Machine-learning estimates, not calculations

formula  symmetry  case  method  binding energy (positive if they attract) (Fermi level at mid-gap) [eV]
wurtzite GaN  P63mc  Ni_Ga-P_N complex  ML-HSE06  0.33